| formula | space group | case | method | defect formation enthalpy ΔH$_{f}$ [eV] |
|---|---|---|---|---|
| Ba$_{3}$TiS$_{5}$ | I4/mcm, no. 140 | neutral Ti monovacancy, Ti-rich | ML-r2SCAN+rVV10 | 7.2 |